| Compound | Space group | Functional | Remark | Result |
|---|---|---|---|---|
| a-Al0.8Nd0.2O0.91N0.39/germanium gate stack | - | ML-r²SCAN with hybrid band edges | a learned potential made the glass; this method failed a lab check; 4f levels left out | conduction band offset (insulator relative to the semiconductor) 2.31 eV |
| a-(Ga2O3)0.71(Y2O3)0.29 | - | an ML model of a learned potential | - | density ρ 4.55 g/cc |
| Cu3Sn(100) [Pmmn]/BaAu2O4(100) [I41/a] Schottky contact | - | ML-r²SCAN+rVV10 with HSE06 band edges | this method failed a lab check | n-type barrier height 1.11 eV |
| La4YSiPd15Pt | P4/mmm, No. 123 | ML-r2SCAN | - | estimated band gap Eg 0.00 eV |